Estimated by a model fitted to DFT

ML-predicted hybrid DFT (HSE06) gives a complex of a C interstitial and La substituting for Al in α-Al2O3 in R-3c, #167 a binding energy E_b for (La_Al-C_i) (q = -1) from La_Al (q = 0) + C_i (q = -1) (positive = bound) of 0.57 eV.